Surrogate-model predictions (not simulated directly).

V₂CaO₆ (C2/m), Hᵢ | ML-HSE06 (remark: further charges may be stable) | (0/+) defect level above the top of the valence band: 2.51 eV
Zr₃CsSe₄ (R3̄m) | ML-r²SCAN+rVV10 | bulk modulus B: 72 GPa
ScB₂(101̄1) with an Ag(001) overlayer | ML-r²SCAN+rVV10 (remark: this method failed a lab check) | separation work: 2.18 J/m2
ZrSiO₄ (I4₁/a), Al(Zr), at the defect's most favorable μ limit | ML-r²SCAN with HSE06 band edges (remark: further charges may be stable) | midgap formation energy: 1.97 eV